Estimates, from a fitted model

For each compound: ML-estimated energy gap [eV]; ML-estimated volume per atom V₀ [Å³]
Sr0.6Ba2.4Bi2P4O16 3.99, 14.4
ScCuCa0.0425Sr0.0075O2 3.95, 12.9
Nb2Na3AsSe11 1.52, 25
potassium copper tin telluride (KCuSnTe3) 0.56, 32
Ia-3 Ca3As0.5P1.5 1.58, 27
CsSb0.7V0.3O5H4 3.67, 13.1
K0.8Cs0.2SnAsSe5 1.65, 30
tin cobalt oxide (Sn0.57Co0.43O2) 1.73, 10.8